Machine-learning estimates, not calculations

Fe(110) on Si-terminated CoSi(111) (FeSi type)
functional: ML-r2SCAN+rVV10
remark: this method has passed no lab check, and failed one on pairs that react
interfacial cleavage energy: 3.66 J m-2

I4/mcm Hf2Ge(112) on Fm-3m Co2FeAl(111)
functional: ML-r2SCAN+rVV10
work of separation (WoS): 4.11 J m-2

rutile IrO2(100)/orthorhombic AgCuS(010)
functional: ML-r2SCAN+rVV10
remark: this method failed a lab check: work of separation
work of separation (WoS): 1.47 J m-2

Pm-3n W(100) on Fm-3m KF(100)
functional: ML-r2SCAN+rVV10
remark: this method failed a lab check: work of separation
work of separation (WoS): 0.78 J m-2

rhombohedral Pt2Te3(0001)/hexagonal HfB2(0001)
functional: ML-r2SCAN+rVV10
work of separation (WoS): 2.41 J m-2

Pm-3n Nb3Sn(100) on Im-3m Ta(110)
functional: ML-r2SCAN+rVV10
work of separation (WoS): 4.17 J m-2

stannite Cu2CdSnTe4(001)/tetragonal BaTiO3(100)
functional: ML-r2SCAN+rVV10
work of separation (WoS): 0.54 J m-2

hexagonal Ta2GaC(0001)/kagome CoSn(10-10)
functional: ML-r2SCAN+rVV10
work of separation (WoS): 4.45 J m-2

fcc Pt(100)/tetragonal TiH2(101)
functional: ML-r2SCAN+rVV10
work of separation (WoS): 4.27 J m-2

hexagonal BeO(11-20)/cubic Xe(110)
functional: ML-r2SCAN+rVV10
work of separation (WoS): 0.13 J m-2

orthorhombic AgCuS(001)/trigonal MgBr2(0001)
functional: ML-r2SCAN+rVV10
work of separation (WoS): 0.22 J m-2

cubic Sc3InN(110)/A15 Nb3Au(110)
functional: ML-r2SCAN+rVV10
work of separation (WoS): 3.01 J m-2

hexagonal Ti(0001)/tetragonal CaHCl(001)
functional: ML-r2SCAN+rVV10
remark: this method failed a lab check: work of separation
work of separation (WoS): 0.59 J m-2

orthorhombic Y3Ge5(011)/orthorhombic RuAs2(010)
functional: ML-r2SCAN+rVV10
remark: this method failed a lab check: work of separation
work of separation (WoS): 1.87 J m-2

tetragonal Ni2B(101)/tetragonal CuAu(110)
functional: ML-r2SCAN+rVV10
work of separation (WoS): 3.17 J m-2

Fm-3m ScSb(100) on Fm-3m TiC(100)
functional: ML-r2SCAN+rVV10
work of separation (WoS): 1.1 J m-2